Properties predicted by machine learning for real and hypothetical materials:

When the Al$_{0.5}$Ga$_{0.5}$As/GaSb interface (substrate: In$_{0.25}$Al$_{0.75}$As(001)) is calculated with ML-HSE06 + spin-orbit coupling (remark: this method failed a lab check), the CBM of GaSb relative to Al$_{0.5}$Ga$_{0.5}$As is 0.04 eV. When the (001) surface of Sr4ZnIn3 (P4/mmm) is calculated with an ML model of the study of adsorption in HSE06+D4 (starting from r2SCAN's structures), the HSE06+D4 adsorption energy of oxygen is -1.49 eV. We ran ML-r2SCAN on the (010) surface of LiUO2(BO3) (Pbcm) (from the bulk band edges) and found that its valence band maximum below the vacuum level is 7.09 eV. We ran ML-r2SCAN on the (111) surface of Ba7MgZn8N24 (P1) and found that its γ$_{surf}$ is 0.58 J/m2. When the W$_3$Pd–amorphous HfO$_2$ interface is calculated with ML-r2SCAN (remark: a learned potential made the glass; this method failed a lab check), the effective work function is 4.06 eV. We ran ML-r2SCAN+rVV10 with HSE06 band edges on $\mathrm{Ca_{Sc}}$ in ScSbTe$_3$ (Pnma) (growth conditions most conducive to defect formation) (remark: further charges may be stable) and found that its defect formation enthalpy with the Fermi energy at midgap is 0.32 eV. We ran ML-r2SCAN+rVV10 with HSE06 band edges on the Sc$_2$O$_3$(110)/Al(111) interface and found that its n-type Schottky barrier height is 1.45 eV. We ran ML-r2SCAN on Ba$_2$Cu$_3$Ni$_4$Pd$_3$ (Cmcm) and found that its plasma energy ħω_p is 2.48 eV.